# Properties predicted by machine learning for possibly hypothetical materials

* non-crystalline Ta–Ge–O (21.4 at.% Ta, 8.3 at.% Ge and 70.2 at.% O): ML-r2SCAN with HSE06's shift (remark: a learned potential made the glass; this method failed a lab check) estimated optical band gap (Tauc) 4.86 eV
* Ba$_{6}$In$_{2}$Ga (P4$_{2}$/mnm): ML-r²SCAN estimated electronic band gap 0.00 eV
* non-crystalline PCNH (atomic ratio P:C:N:H = 41:22:26:11, density 3.468 g/cm³): ML-r2SCAN+rVV10 (remark: a learned potential made the glass) Young's modulus E 439 GPa
* MgIr(110) surface (Pm-3m): ML-RPBE E$_{ads}$(N) from RPBE -0.67 eV
* Y$_{2}$LaN$_{3}$(0001) surface (P-3m1), from the bulk band edges: ML-r²SCAN ionization energy 2.20 eV
* Au$_{2}$Ni$_{2}$Pt (Immm): ML-r²SCAN G 42.9 GPa
* CoBaSi (Cmcm): ML-r2SCAN+rVV10 estimated electronic band gap 0.00 eV
* amorphous La65Se17Al18 oxide: an ML model of a learned potential dens. 5.37 g/cm3
* CuCoYO$_{4}$ (Imma): ML-r2SCAN+U (remark: without LO-TO splitting) highest phonon wavenumber at q = 0 (without LO–TO splitting) 633 cm^-1
* Cs$_{2}$SmReN$_{4}$ (P2$_{1}$/m), at 300 K: ML-r²SCAN isotopically pure lattice thermal conductivity 1.47 W/m·K
* Cs$_{2}$NaTlAg$_{3}$F$_{12}$ (P2$_{1}$/c): ML-r2SCAN+rVV10 hole effective mass m$_{h}$* 4.8 m0
* Nb$_{2}$CS$_{2}$–1L GaTe interface: ML-r2SCAN+rVV10 work per unit area to rigidly separate the interface 0.27 J/m^2